Predictions of a model fitted to DFT for possibly hypothetical materials (not calculations)

monoclinic KV(SeO4)2 (C2/m, no. 12), at a temperature of 300 K
functional: ML-r²SCAN+U
κph: 1.3 W/(m·K)